Within ML-HSE06, triclinic Al₂Ni₇O₁₀ (P1̄, triclinic) is found to have a predicted bandgap energy of 4.6 eV.
A C_As center in sperrylite (PtAs₂) (in the growth that favours it most) was studied in ML-r2SCAN with HSE06 band edges (remark: further charges may be stable), where its defect formation energy with EF halfway between the VBM and CBM equals 3.5 eV.